Surrogate-model predictions for known or invented materials (not first-principles results):

[ML-r2SCANh] Ta₂TiS₆ (Cmcm): density = 5.48 g/cm³
[ML-r²SCAN] Ru₂MgSb₂ (I4/mmm): density = 7.75 g/cm³